At the ML-r²SCAN level, Mg4Si2F in Cmmm shows a compressional wave velocity of 7.03 km/s.
At the ML-r²SCAN level, Zr3Ga8 in C2/m shows an interband ε_2 at 1 eV of 33.9.